Neural-network predictions for materials that may not exist.

We ran ML-r²SCAN and r²SCAN+rVV10 on In<sub>2</sub>MgTe<sub>4</sub> (I-4) and found that its clamped-ion dielectric permittivity ε(∞) is 7.49.

When Nb<sub>2</sub>O<sub>6</sub>Pb (Cc) is calculated with ML-r2SCAN, the r2SCAN electronic dielectric constant is 5.63.

When AgLiLu<sub>2</sub>Mg<sub>8</sub>S<sub>12</sub> (F222) is calculated with ML-HSE06, the clamped-ion dielectric permittivity ε(∞) is 5.07.

We ran ML-PBEsol+U on Mo<sub>7</sub>O<sub>30</sub>Sr<sub>7</sub> (R-3) and found that its clamped-ion dielectric permittivity ε(∞) is 3.55.

When CeTl2AsF12 (F222) is calculated with ML-r2SCAN, the clamped-ion dielectric permittivity ε(∞) is 2.62.

When Ca<sub>3</sub>PbSSe<sub>3</sub> (Pm-3m) is calculated with ML-r2SCAN, the r2SCAN electronic dielectric constant is 8.3.

When Li6TeS2 (I4/mmm) is calculated with ML-r2SCAN, the r2SCAN electronic dielectric constant is 4.28.

We ran ML-HSE06 on Cd3Ga2Se6 (R3) and found that its clamped-ion dielectric permittivity ε(∞) is 6.09.